According to ML-r2SCAN+U, rhombohedral CaMnZr2O6 in R3 (remark: without LO-TO splitting) has a highest optical phonon frequency at Γ of 664 cm^-1.